Estimates from a network trained on simulations for materials that may not exist (not calculations)

Pm-3m CoAl(110) on I41/a BaAu2O4(110) was studied in ML-r²SCAN+rVV10 with HSE06 band edges (remark: this method failed a lab check), where its Schottky barrier to the conduction band equals 1.12 eV.

Within ML-r²SCAN+rVV10, a (0001) slab of TlCoSe2 in P-3m1 is found to have a work function of 3.27 eV.